Surrogate-model predictions

lead fluoride (110) (Fm-3m) with a tungsten mononitride (10-10) (P-6m2) overlayer / surrogate r2SCAN+rVV10 (remark: this method failed a lab check: work of separation) / work of separation 0.48 J/m²
germanium selenide (001) (Pnma) with a lithium peroxide (11-20) (P63/mmc) overlayer / surrogate r2SCAN+rVV10 / work of separation 0.51 J/m²
sodium chloride (110) (Fm-3m) with a CuAu(110) (P4/mmm) overlayer / surrogate r2SCAN+rVV10 (remark: this method failed a lab check: work of separation) / work of separation 0.56 J/m²
gadolinium tantalate (11-1) (P2/c) with a strontium germanate (10-1) (C2/c) overlayer / surrogate r2SCAN+rVV10 / work of separation 1.17 J/m²
diiron boride (001) (I4/mcm) with a VRh3(110) (Pm-3m) overlayer / surrogate r2SCAN+rVV10 / work of separation 5.35 J/m²
lanthanum indate (001) with an AgMg(110) overlayer / surrogate r2SCAN+rVV10 (remark: this method failed a lab check: a work of adhesion's change between two substrates) / work of separation 1.76 J/m²
cadmium sulfide (110) (F-43m) with a cadmium tin phosphide (101) (I-42d) overlayer / surrogate r2SCAN+rVV10 / work of separation 0.79 J/m²
P63/mmc AuSn(10-11) on Cmcm SrSn(010) / surrogate r2SCAN+rVV10 / work of separation 1.49 J/m²
P-6m2 NbN(10-12) on P4/mmm CoPt(100) / surrogate r2SCAN+rVV10 / work of separation 4.33 J/m²
Fd-3m Gd2Ti2O7(110) on Pm-3m Sr3BiN(110) / surrogate r2SCAN+rVV10 / work of separation 1.28 J/m²
dicobalt silicide (100) (Pnma) with a MgAu(110) (Pm-3m) overlayer / surrogate r2SCAN+rVV10 / work of separation 2.8 J/m²
Fm-3m Yb(110) on Fm-3m SrO(100) / surrogate r2SCAN+rVV10 (remark: this method failed a lab check: work of separation) / work of separation 0.94 J/m²
calcium iodide (0001) (P-3m1) with a Pd20Te7(11-20) (R-3) overlayer / surrogate r2SCAN+rVV10 (remark: this method failed a lab check: work of separation) / work of separation 0.37 J/m²
Fd-3m MgCu2(111) on Pm-3m BaSnO3(100) / surrogate r2SCAN+rVV10 (remark: this method failed a lab check: work of separation) / work of separation 2.67 J/m²
titanium dioxide (101) (P42/mnm) with a CaCd2Sb2(0001) (P-3m1) overlayer / surrogate r2SCAN+rVV10 / work of separation 0.51 J/m²
AgScO2(0001) (R-3m) with a titanium diselenide (0001) (P-3m1) overlayer / surrogate r2SCAN+rVV10 (remark: this method failed a lab check: work of separation) / work of separation 0.99 J/m²
tungsten(100) (Im-3m) with a nickel monoaluminide (110) (Pm-3m) overlayer / surrogate r2SCAN+rVV10 / work of separation 4.23 J/m²
sodium(110) (Im-3m) with a platinum manganese (001) (P4/mmm) overlayer / surrogate r2SCAN+rVV10 / work of separation 1.75 J/m²
LiRhO2(10-14) (R-3m) with a Mg3NF3(100) (Pm-3m) overlayer / surrogate r2SCAN+rVV10 / work of separation 2.5 J/m²
boron suboxide (01-12) (R-3m) with a Sr3BiN(100) (Pm-3m) overlayer / surrogate r2SCAN+rVV10 / work of separation 1.92 J/m²
vanadium aluminum carbide (0001) (P63/mmc) with an iron rhodium (110) (Pm-3m) overlayer / surrogate r2SCAN+rVV10 / work of separation 4.72 J/m²
distrontium silicide (100) (Pnma) with a ditantalum nitride (0001) (P-31m) overlayer / surrogate r2SCAN+rVV10 (remark: this method failed a lab check: work of separation) / work of separation 1.61 J/m²
molybdenum dioxide (100) (P42/mnm) with a Zr9S2(101) (I41/amd) overlayer / surrogate r2SCAN+rVV10 / work of separation 3.41 J/m²
tantalum hemicarbide (01-11) (P-3m1) with a platinum monogermanide (101) (Pnma) overlayer / surrogate r2SCAN+rVV10 / work of separation 3.09 J/m²